Within ML-r²SCAN, Ca4Ga2N(411) surface [I41/amd] is found to have a γ_surf of 0.9 J/m2.